Machine-learning estimates for real and hypothetical materials (not simulated directly).

a-Ge25Si20Ga17S38
functional: ML-hybrid DFT (HSE06)
remark: a learned potential made the glass
estimated energy gap excluding band tails: 2.00 eV

TbNbO4 (P-1)
functional: ML-HSEsol
remark: without LO-TO splitting
top zone-centre optical mode: 862 cm⁻¹

a-Al0.46Ca0.3Si0.24O0.862N0.406
functional: ML-r2SCAN+rVV10
remark: a learned potential made the glass
mass density ρm: 2.94 g/cm³

Ta4ZnB (P4/mcc)
functional: ML-r2SCAN, quasi-harmonic to first order
average linear CTE at room temperature (r2SCAN): 6.2 10⁻⁶/K

MgPtSn2(021) surface (C2)
functional: ML-DFT (LDA)
surface formation energy: 0.86 J/m^2

ScCu3(211) surface (Pm-3m)
functional: an ML model of the study of adsorption in HSE06 (starting from r2SCAN's structures)
HSE06 adsorption energy of N: -1.37 eV

P63/mmc MoTe2(0001) on Pnma SnSe(100), fit 2
functional: ML-r2SCAN+rVV10 with HSE06 band edges
barrier height for holes going from MoTe2 to SnSe: -0.42 eV

monolayer MoSi2N4/RuO2(110)
functional: ML-r2SCAN+rVV10
unrelaxed W_sep: 0.39 J/m^2

Ag4HgGe2S7 (Cc), La_Hg center
functional: ML-hybrid DFT (HSE06)
remark: further charges may be stable
(0/+1) defect level above the top of the valence band: 1.62 eV

AlCa2NbN4 (Pmn21), N vacancy
functional: ML-r2SCAN with HSE06 band edges
remark: further charges may be stable
(−1/0) defect level above the top of the valence band: 3.34 eV

tetragonal AlGaAs2(001) [zincblende (100)]/monoclinic HgCdO2(11-1) interface
functional: ML-r2SCAN+rVV10
remark: this method failed a lab check
separation work: 1.06 J/m^2

a-Ge21Ga26S42Te11
functional: ML-r2SCAN+D3
remark: a learned potential made the glass
estimated energy gap excluding band tails: 1.78 eV

Mg6TaNb4Cu10Pt (P21/m)
functional: ML-DFT (r2SCAN)
bulk resistivity at room temperature: 43.8 micro-ohm cm

In2Cu3Ga(01-12) surface (R-3m)
functional: ML-DFT (r2SCAN)
WF: 4.28 eV

amorphous P0.9Be0.1O2.35 on top of Si
functional: ML-r2SCAN with hybrid band edges
remark: a learned potential made the glass; this method failed a lab check
barrier height for electrons going from Si to P0.9Be0.1O2.35: 3.93 eV

Si39Ta61 metallic glass
functional: ML-r2SCAN+rVV10
remark: a learned potential made the glass
mass density ρm: 12.42 g/cm³

Ba2GaPO6 (Fm-3m)
functional: ML-DFT (r2SCAN)
electron band mass: 0.264 m0

a-SiO2/a-HfO2 (oxide layer: 75% Pr + 25% Al)
functional: ML-DFT (r2SCAN)
remark: a learned potential made the glass; this method failed a lab check; the HfO2 is largely crystalline
threshold voltage shift ΔVth: -0.479 V

CaZr4Bi5 (Pmm2)
functional: ML-r2SCAN+rVV10
modulus of rigidity: 38.8 GPa

Nb3Se4 (I-43m)
functional: ML-DFT (r2SCAN)
Drude plasma frequency: 1.60 eV

PdCa2Pt (Cmcm), (010) surface
functional: ML-DFT (r2SCAN)
F adsorption energy (r2SCAN): -2.20 eV

Ag2RuO4 (Pnma)
functional: ML-DFT (r2SCAN)
static k value: 14.2

Ta2Ga2C (P6_3/mmc)
functional: ML-hybrid DFT (HSE06)
estimated E_gap: 0.00 eV

La3CuGeSe7 (P63)
functional: ML-r2SCAN+rVV10
mh: 1.20 m0